formula  symmetry  method  remark  highest-frequency Γ mode without LO–TO splitting [cm^-1]
Hg2OS  P-4m2  ML-r2SCANh  without LO-TO splitting  387